{"formula": "Ca2 Ga1 O4", "sg": "I4/mmm, #139", "xc": "ML-r²SCAN", "remark": "without LO-TO splitting", "highest Γ-point phonon frequency [cm⁻¹]": 654}
{"formula": "a-Ti₁₅.₈Al₁₂.₅B₈.₅O₆₃.₂", "xc": "ML-r²SCAN with HSE06's shift", "remark": "a learned potential made the glass; this method failed a lab check", "predicted Eg (Tauc) [eV]": 4.2}
{"formula": "Sc₂Se₃ (scandium(III) selenide)", "sg": "P2₁/c, #14", "case": "selenium-on-scandium antisite defect", "xc": "ML-DD-RSH-CAM", "remark": "further charges may be stable", "transition level ε(0/+1) measured from the VBM [eV]": 0.6}
{"formula": "a-Ge₁₄.₂Te₉.₆Ti₇.₉Nb₁.₃O₆₆.₉", "xc": "ML-r²SCAN with HSE06's shift", "remark": "a learned potential made the glass; this method failed a lab check", "predicted Eg (Tauc) [eV]": 4.0}
{"formula": "monolayer HfSe2 on Ti(0001)", "xc": "ML-r²SCAN+rVV10 with HSE06 band edges", "remark": "this method failed a lab check", "n-SBH [eV]": 0.3}
{"formula": "amorphous Ge6Te50Se44", "xc": "ML-r²SCAN+rVV10", "remark": "a learned potential made the glass", "material density [g/cc]": 5.1}
{"formula": "a-Si₁₈.₂Y₁₀.₂La₈O₆₃.₆", "xc": "ML-r²SCAN", "remark": "a learned potential made the glass", "predicted gap with tail states [eV]": 4.6}
{"formula": "junction between InGaP (50% In) and Al₀.₈₇₅Ga₀.₁₂₅As₀.₆₂₅Sb₀.₃₇₅, (001) orientation, at the in-plane lattice constant of GaAs", "xc": "ML-HSE06 with spin–orbit coupling", "remark": "this method failed a lab check", "conduction band discontinuity ΔEc (positive if higher in the second layer) [eV]": 0.0}
{"formula": "Zn2MnSbO6", "sg": "P21/m", "xc": "ML-r²SCAN+U", "average electron effective mass [m_e]": 2.1}
{"formula": "fcc aluminum", "case": "P at infinite dilution", "xc": "ML-r²SCAN", "solution energy relative to the elemental solute [eV]": 0.7}
{"formula": "ML MoSi₂N₄ contacted by As(0001)", "xc": "ML-r²SCAN+rVV10", "work of adhesion W_adh for rigid separation [J/m2]": 0.3}
{"formula": "Ni3Co3Si2", "sg": "Pmn21", "case": "(010) surface", "xc": "an ML model of the study of adsorption in HSE06 (starting from r²SCAN's structures)", "HSE06 adsorption energy of H [eV]": -0.8}